Fm$\bar{3}$m Ir (100) on a Pm$\bar{3}$m FeCo (110) substrate was studied in ML-r2SCAN+rVV10 (remark: this method failed a lab check), where its work of interfacial separation equals 5.91 J/m2. amorphous Ta54Si26Zr20 oxide was studied in ML-r2SCAN+rVV10 (remark: a learned potential made the glass), where its E$_{form}$ equals -3.11 eV per atom. Within ML-r²SCAN, trigonal PdMgTeO$_{6}$ (space group P312) (T = 300 K) is found to have a monoisotopic lattice thermal conductivity of 16.7 W m⁻¹ K⁻¹. Within ML-r2SCAN+rVV10, I4$_{1}$/amd Sn (110) on a Pnma SrCaSi (100) substrate (remark: this method failed a lab check) is found to have a work of interfacial separation of 1.39 J/m2. HfO$_{2}$ covered by crystalline HfTaC$_{2}$ was studied in ML-r²SCAN (remark: a learned potential made the glass), where its rigid work of separation equals 2.04 J/m2. A neutral Pd vacancy (V$_{\mathrm{Pd}}$) in tetragonal Al$_{2}$PdSc$_{3}$ (space group P4/mmm) (Pd-rich limit) was studied in ML-r²SCAN, where its defect formation energy equals 2.20 eV. Within ML-r2SCAN+rVV10 with HSE06 band edges, Im$\bar{3}$m W (100)/P6$_{3}$mc CdS (11$\bar{2}$0) (remark: this method failed a lab check) is found to have a Schottky barrier height for electrons of 0.03 eV. Within ML-r2SCAN with HSE06 band edges, the B self-interstitial (B$_{\mathrm{i}}$) in triclinic BVO$_{4}$ (space group P$\bar{1}$) (optimal growth conditions for forming the defect) (remark: further charges may be stable) is found to have a defect formation energy at mid-gap of 1.70 eV. ScB$_{12}$/GaAs (001) was studied in ML-r2SCAN with HSE06 band edges (remark: this method failed a lab check), where its Schottky barrier height for electrons equals 0.41 eV. C2/m MgV$_{2}$O$_{6}$ (001) on a P6$_{3}$/mmc Ru (0001) substrate was studied in ML-r2SCAN+rVV10 (remark: this method failed a lab check), where its work of interfacial separation equals 1.56 J/m2. Within an ML model of a learned potential, glassy As$_{0.32}$Te$_{0.3}$S$_{0.23}$Si$_{0.1}$Se$_{0.05}$ is found to have a ρ$_{mass}$ of 4.05 g/cm^3. Within an ML model of a dielectric-dependent hybrid + spin-orbit coupling, the Sr$_{0.5}$Ba$_{0.5}$TiO$_{3}$/AgSbO$_{3}$ interface, coherently strained to (001)-oriented NdGaO$_{3}$ (remark: this method failed a lab check) is found to have a CBM of the second layer relative to the first layer of -1.94 eV. Within ML-r²SCAN, monoclinic Au$_{2}$ZnF$_{8}$ (space group P2$_{1}$/c) is found to have an E$_{form}$ of -1.59 eV per atom. Within ML-r2SCAN+U, orthorhombic BaNi$_{3}$F$_{8}$ (space group C222) (T = 300 K) is found to have a monoisotopic lattice thermal conductivity of 1.95 W m⁻¹ K⁻¹. hexagonal Ta$_{7}$Cs$_{4}$Se$_{14}$ (space group P$\bar{6}$) was studied in ML-HSE06, where its estimated bandgap equals 0.00 eV. Within ML-r²SCAN, the orthorhombic CuCoAlBe(010) surface (space group Cmmm) is found to have an E$_{surf}$ of 1.91 J/m2. Within ML-r²SCAN, the monoclinic ordered BeSi$_{3.5}$Sn$_{0.5}$O$_{9}$(10$\bar{2}$) surface (space group Pm) is found to have an E$_{surf}$ of 1.21 J/m2. Within ML-r²SCAN, Cu3Zn4 (space group I-43m) is found to have a shear modulus μ of 55 GPa. Within ML-r²SCAN, rhombohedral Zr$_{2}$Th$_{2}$CN$_{3}$ (space group R$\bar{3}$m) is found to have a K$_{0}$ of 203 GPa. The (130) surface of NdBiHf2O7 (space group Cc) (from the bulk band edges) was studied in ML-r²SCAN (remark: 4f levels left out), where its ionization potential equals 6.22 eV. Within ML-r2SCAN+rVV10, a neutral Mo vacancy (V$_{\mathrm{Mo}}$) in monoclinic Mo$_{2}$Se$_{5}$ (space group C2/m) (Mo-rich limit) is found to have a defect formation energy of 4.14 eV. Within ML-r²SCAN, hexagonal TiAg$_{15}$B$_{3}$Mo$_{3}$ (space group P6$_{3}$) is found to have a K$_{0}$ of 127 GPa. amorphous Zr49Co38B13 was studied in ML-r²SCAN (remark: a learned potential made the glass), where its E$_{form}$ equals -0.16 eV per atom. Within ML-r2SCAN+rVV10, the (010) surface of Cs2TiTeS2 (space group Cmcm) is found to have an E$_{surf}$ of 0.22 J/m2.